At the ML-r2SCAN+rVV10 level, the B-terminated aluminium diboride-type scandium diboride (0001)/nickel (111) interface (remark: this method failed a lab check) shows a W_sep of 5.45 J m⁻².

At the ML-DFT-HSE06 level, Ra4Hf2FeO2F14 (Pc) shows a formation energy of -3.73 eV/atom.